| compound | theory | minimum interfacial distance [Å] |
|---|---|---|
| tetragonal SrMoO4 (101)/tetragonal TiSb2 (112), coincidence cell 3 | ML-r2SCAN+rVV10 | 2.01 |
| orthorhombic PdS2 (001)/orthorhombic Rb2PtS2 (001) | ML-r2SCAN+rVV10 | 3.25 |
| TiSi2 (001) (Fddd)/fluorite-type NiSi2 (111) | ML-r2SCAN+rVV10 | 2.35 |
| rhombohedral Ni3C (11-23)/fluorite CaF2 (110) | ML-r2SCAN+rVV10 | 2.05 |
| tetragonal TaO2 (100)/InSe (0001) (P63/mmc) | ML-r2SCAN+rVV10 | 3.03 |
| monoclinic Ta2O5 (100)/enargite Cu3AsS4 (010) | ML-r2SCAN+rVV10 | 2.05 |
| cubic Xe (100)/perovskite CaSnO3 (010) | ML-r2SCAN+rVV10 | 3.36 |
| monoclinic ZrS3 (001)/tetragonal AgLaOS (001), coincidence cell 3 | ML-r2SCAN+rVV10 | 2.60 |
| P63/mmc MoSe2(0001) on P2/c InNbO4(010) | ML-r2SCAN+rVV10 | 3.03 |
| rhombohedral NiCl2 (0001)/NaTl-type LiGa (100) | ML-r2SCAN+rVV10 | 2.54 |
| hexagonal Pt2Ge (10-10)/tetragonal Co2B (101) | ML-r2SCAN+rVV10 | 2.17 |
| TiO2 (101) (I41/amd)/orthorhombic NdRhO3 (011) | ML-r2SCAN+rVV10 | 1.90 |
| antifluorite Ir2P (111)/rhombohedral Bi2Te3 (0001) | ML-r2SCAN+rVV10 | 2.65 |
| Cu3Au-type PaIr3 (100)/orthorhombic BaTiO3 (100), coincidence cell 3 | ML-r2SCAN+rVV10 | 2.18 |
| trigonal Ni2In3 (0001)/A15 Nb3Te (111) | ML-r2SCAN+rVV10 | 2.63 |
| tetragonal V5Si3 (110)/cubic CdS (110) | ML-r2SCAN+rVV10 | 2.32 |
| Cmcm ScGe2(010) on Pm-3m NiAl(110) | ML-r2SCAN+rVV10 | 2.37 |
| P63/mmc TaS2(0001) on I4/mcm FeSn2(110) | ML-r2SCAN+rVV10 | 2.43 |
| cubic BP (110)/orthorhombic GeS (100) | ML-r2SCAN+rVV10 | 1.96 |
| orthorhombic CrSBr (001)/trigonal MgAl2C2 (10-11) | ML-r2SCAN+rVV10 | 2.74 |
| tetragonal W2B (101)/γ′-Cu3Al (001) | ML-r2SCAN+rVV10 | 2.16 |
| orthorhombic MoO3 (100)/wurtzite-derived Mg2PN3 (100) | ML-r2SCAN+rVV10 | 2.09 |
| R-3c Ga2O3(0001) on I4/m Ga2Te5(121) | ML-r2SCAN+rVV10 | 1.97 |
| I4mm BaSrTi2O6(110) [perovskite (100)] on Pnna GeAsSe(001) | ML-r2SCAN+rVV10 | 2.94 |
| aragonite-type LaBO3 (011)/trigonal Cs2PtC2 (10-10), coincidence cell 2 | ML-r2SCAN+rVV10 | 2.82 |
| cubic CaS (100)/orthorhombic GeSe (100) | ML-r2SCAN+rVV10 | 2.95 |
| cubic GeTe (100)/trirutile MgTa2O6 (100) | ML-r2SCAN+rVV10 | 2.09 |
| cubic SrO (100)/trigonal SiO2 (10-10) | ML-r2SCAN+rVV10 | 1.65 |
| trigonal SnS2 (0001)/α-SnWO4 (010) | ML-r2SCAN+rVV10 | 3.23 |
| monoclinic HfO2 (111)/hexagonal K3Bi (0001), coincidence cell 2 | ML-r2SCAN+rVV10 | 2.62 |
| hexagonal Cr2AlC (0001)/hexagonal NbAu2 (10-10) | ML-r2SCAN+rVV10 | 2.49 |
| tetragonal MgF2 (110)/fcc Cu (110) | ML-r2SCAN+rVV10 | 2.12 |